Machine-learning estimates, not calculations

Formula & Symmetry & System & Functional & Result \\
\hline
β-Ga2O3 & C2/m & Sn on Ga's site next to Ta on Ga's site & ML-estimated DFT-HSE06 & binding energy (positive if they attract) (Sn_Ga(+1) + Ta_Ga(+2) → Sn_Ga–Ta_Ga(+3)) -0.68 eV \\
3C-carborundum & F$\bar{4}$3m, No. 216 & boron-potassium pair (BSi–KC) & ML-predicted DFT-HSE06 & binding energy (positive if they attract) (B_Si(-1) + K_C(0) → B_Si–K_C(-1)) 2.18 eV \\